| Compound | Space group | System | Method | Remark | Result |
|---|---|---|---|---|---|
| RuPd3Zr4 | No. 123 | - | ML-r2SCAN | - | elastic stiffness constant C33 203 GPa |
| Sc2Pt5Au | No. 55 | - | ML-r2SCAN | - | Im ε_inter at ħω = 5 eV 8.1 |
| TiTe2S6 | No. 84 | - | ML-r2SCAN | - | electron-polaron binding energy E_b 34 meV |
| Sr2Mg2GeSi | No. 99 | - | ML-r2SCAN | - | ZPVE 30 meV atom⁻¹ |
| MnGa3Rh4 | No. 123 | - | ML-r2SCAN | - | spin polarization at the Fermi level 11 % |
| amorphous B57Nb15Si13P15 | - | - | ML-r2SCAN | a learned potential made the glass | bond length (mean) 2.23 angstrom |
| InAs2P3 | P21/m | - | ML-r2SCAN | - | Pugh's ratio B/G 1.6 |
| Zn8GaPd6Pt | P4/mmm | - | ML-r2SCAN | - | elastic stiffness constant C33 172 GPa |
| Sr2Sb2O7 | No. 227 | - | ML-r2SCAN | - | predicted volume deformation potential of the band gap a_V -9.1 eV |
| Mg2HfGa6 | No. 191 | - | ML-r2SCAN | - | elastic stiffness constant C44 26 GPa |
| Mg6NiZn2 | No. 189 | - | ML-r2SCAN | - | reflectivity at the dip 75 % |
| La2YZr3Al14Pd4 | R-3m | - | ML-r2SCAN | probably metallic, and in good metals electrons carry most of the heat | κ_L,min 1.1 W m-1 K-1 |
| RaInAlTeSe3 | No. 1 | - | ML-r2SCAN+rVV10 and r2SCAN | - | maximum IR mode intensity 309 km/mol |
| Li2ScO(GaO3) | No. 14 | (100) facet | ML-r2SCAN | - | predicted surface gap 4.2 eV |
| BaNi2H3 | No. 63 | - | ML-r2SCAN | - | absorption cross section per unit volume of a small sphere in water from 700 to 1350 nm 9 μm²/μm³ |
| ZnSnTeO6 | No. 102 | - | ML-r2SCAN | - | effective mass of holes in the a–b plane 1.8 m0 |
| La2NS | I4/mcm | - | ML-r2SCAN | - | Re ε_r at 633 nm wavelength 1 |
| La12Cu5S | No. 12 | - | ML-r2SCAN+rVV10 | - | largest local spin moment inside an integration sphere 0.1 μ_B |
| AlSnF5 | No. 71 | - | ML-r2SCAN | - | predicted dE_g^dir/d ln V 2.6 eV |
| Al2TeS4 (130) | No. 87 | from the bulk band edges | ML-r2SCAN+rVV10 | - | CBM depth below vacuum 3.9 eV |
| Ti4Al3GeRh4 | No. 63 | - | ML-r2SCAN | - | negative ratio of transverse to axial strain 0.30 |
| SrLu2Te4 | No. 62 | - | ML-r2SCAN+SOC | - | valence-band spin-splitting strength α_v 0.000 eV Å |
| EuY6PPd7Pt3 | No. 127 | - | ML-r2SCAN | - | Im ε_inter at ħω = 2 eV 15 |
| FeLuO3 | No. 2 | O self-interstitial, in the growth that favours it most | ML-r2SCAN with HSE06 band edges | further charges may be stable | defect formation energy ΔH_D,q (q = -1, E_F = E_V) 4.3 eV |
| CrPd5Sb | No. 123 | - | ML-r2SCAN | probably metallic, and in good metals electrons carry most of the heat | κ_L,min 0.78 W m-1 K-1 |
| PtSc4Ag5 | No. 123 | - | ML-r2SCAN | - | Im ε_inter at ħω = 1.5 eV 8 |
| strontium nitride bromide (10-14) deposited on praseodymium oxysulfide (0001), fit 2 | - | - | ML-r2SCAN+rVV10 | - | closest atomic contact across the interface 2.4 angstrom |
| Sr2SnSe2S2 | No. 40 | - | ML-r2SCAN+rVV10 and r2SCAN | - | thin-film piezo coefficient e31f (max.) 0.6 C m⁻² |
| CsAgHfTe3 | No. 11 | - | ML-r2SCAN+rVV10 | - | VB1–VB2 splitting 0.28 eV |
| Th3Zr6Cr24B3N8 | No. 162 | - | ML-r2SCAN | - | abs(P(E_F)) 1 % |
| Sc2Au6Al | No. 164 | - | ML-r2SCAN | - | resistivity–mean free path product along the best axis 13 ×10⁻¹⁶ Ω m² |
| Pd6GeSb | No. 123 | - | ML-r2SCAN | - | resistivity–mean free path product along the best axis 17 ×10⁻¹⁶ Ω m² |